compound, space group, case, method, remark, result
Fm-3m MgO(100) on R-3m Al4C3(0001), -, -, ML-r2SCAN+rVV10, this method failed a lab check, ideal work of separation 1.03 J/m2
amorphous (Ga2O3)0.354(ZnO)0.425(In2O3)0.22, -, -, ML-r2SCAN, a learned potential made the glass, static dielectric constant 13.3
NaTaO3 (001) with a Pd (111) overlayer, -, -, ML-r2SCAN+rVV10, this method failed a lab check, ideal work of separation 0.98 J/m2
La2S2Se, P-3m1, "neutral S vacancy, S-rich", ML-r2SCAN, -, formation energy 4.62 eV
C4H12AgNS5, Cc, -, ML-r2SCAN+rVV10, -, estimated band-gap energy 1.95 eV
C30H20Cd3N14S12, P-1, -, ML-r2SCAN+rVV10, -, effective mass of holes 11.7 m₀
Sn3IrLa, "I4mm, #107", -, ML-r2SCAN, -, estimated band-gap energy 0.00 eV
Ag2TcGa12Y9, "I4/mmm, #139", -, ML-r2SCAN, -, estimated band-gap energy 0.00 eV